Predictions of a model fitted to DFT for known or invented materials (not simulated directly).

Zn3Ni13O16 (P4/mmm) / ML-r2SCAN+U / formation energy per atom -1.32 eV atom⁻¹
amorphous Ga68Zr32 oxide / ML-r2SCAN with HSE06's shift (remark: a learned potential made the glass; this method failed a lab check) / estimated Tauc bandgap E<sub>g</sub> 4.50 eV
Ga<sub>2</sub>AsP(100) [zincblende (110)]/CuInS<sub>2</sub>(101) junction / ML-r2SCAN+rVV10 with HSE06 band edges / VBO (Ga<sub>2</sub>AsP − CuInS<sub>2</sub>) 0.25 eV
amorphous Al<sub>0.7</sub>Zr<sub>0.3</sub>O<sub>1.65</sub>/InP gate stack / ML-r2SCAN with hybrid band edges (remark: a learned potential made the glass; this method failed a lab check) / conduction band discontinuity (Al<sub>0.7</sub>Zr<sub>0.3</sub>O<sub>1.65</sub> relative to InP) 2.77 eV
Y2Cu4ZnGe3 (P-4m2), (112) surface / ML-RPBE / RPBE-calculated adsorption energy E<sub>ads</sub> for OH -1.00 eV
SnGa<sub>2</sub>ZnP<sub>4</sub> (#82), temperature: 300 / ML-r2SCAN / κ<sub>L</sub> (avg., isotopically pure, 300 K, r2SCAN-BTE) 53 W/(m K)
K<sub>5</sub>H<sub>4</sub>Cl (#87) / ML-r2SCAN / effective hole mass 4.4 mₑ
CuZn<sub>3</sub>Y<sub>4</sub> (#6) / ML-r2SCAN / modulus of elasticity in shear 25.1 GPa
Ga<sub>2</sub>SrP<sub>2</sub> (#139), strontium vacancy (V<sub>Sr</sub>) diffusion, path: the easiest / ML-r2SCAN on a learned potential's paths / diffusion energy barrier 1.28 eV
Co<sub>2</sub>FeAl(100) deposited on LuOF(0001) (R-3m) / ML-r2SCAN+rVV10 (remark: this method failed a lab check) / work of interfacial separation 0.64 J m⁻²
P42/nmc ZrO2(100) on F-43m GaP(110) / ML-r2SCAN+rVV10 with HSE06 band edges / VBO (ZrO<sub>2</sub> − GaP) -3.41 eV
Al<sub>4</sub>Ni<sub>9</sub>Ta<sub>3</sub> (#221) / ML-r2SCAN / estimated energy band gap 0.00 eV
Bi<sub>4</sub>Si<sub>3</sub>O<sub>12</sub>(100) covered by Re(10-10) / ML-r2SCAN+rVV10 with HSE06 band edges (remark: this method failed a lab check) / Schottky barrier Φ<sub>n</sub> 2.36 eV
β-Al<sub>0.25</sub>Ga<sub>1.75</sub>O<sub>3</sub>/β-Ga<sub>2</sub>O<sub>3</sub> grown on β-AlGaO<sub>3</sub>(010) / an ML model of a dielectric-dependent hybrid + spin-orbit coupling (remark: this method failed a lab check) / CBO (β-Ga<sub>2</sub>O<sub>3</sub> − β-Al<sub>0.25</sub>Ga<sub>1.75</sub>O<sub>3</sub>) -0.27 eV
Ca2Ge (Pnma), interstitial H / ML-HSE06 (remark: further charges may be stable) / donor level (+/0) above E<sub>v</sub> 0.25 eV
BGaO<sub>4</sub> (#15) / ML-r2SCAN / low-frequency dielectric constant 5.62
Co<sub>2</sub>FeSi(110) deposited on cubic LaAlO<sub>3</sub>(110) / ML-r2SCAN+rVV10 (remark: this method failed a lab check) / work of interfacial separation 1.40 J m⁻²
ZnSiN<sub>2</sub>(120)/ScAlN<sub>2</sub>(100) [wurtzite (11-20)] junction / ML-r2SCAN+rVV10 with HSE06 band edges / VBO (ZnSiN<sub>2</sub> − ScAlN<sub>2</sub>) -0.31 eV
Al<sub>2</sub>GeSe (#122), selenium-on-germanium antisite (Se<sub>Ge</sub>), under the most favorable growth conditions for the defect / ML-r2SCAN with HSE06 band edges (remark: further charges may be stable) / defect formation energy E^f for a mid-gap Fermi level 0.94 eV
melt-quenched amorphous Si-In-Zr-O (cation ratio Si:In:Zr = 49:29:22) / ML-r2SCAN with HSE06's shift (remark: a learned potential made the glass; this method failed a lab check) / estimated Tauc bandgap E<sub>g</sub> 4.74 eV
CrPbSrF<sub>7</sub> (#62) / ML-r2SCAN+U (remark: without LO-TO splitting) / highest Γ-point phonon frequency 576 cm^-1
Li<sub>2</sub>S·5H<sub>2</sub>O (#63) / ML-r2SCAN+rVV10 / effective mass of electrons 0.47 mₑ
largely disordered Sc3Ni on amorphous Al2O3 with 4.5 O/nm² between them / ML-r2SCAN (remark: a learned potential made the glass) / work of adhesion W<sub>ad</sub> for rigid separation 3.59 J m⁻²
melt-quenched amorphous germanium-antimony-tellurium-selenium (16 at.% Ge, 7 at.% Sb, 56 at.% Te and 21 at.% Se) / ML-r2SCAN (remark: a learned potential made the glass) / ε(0) 23.7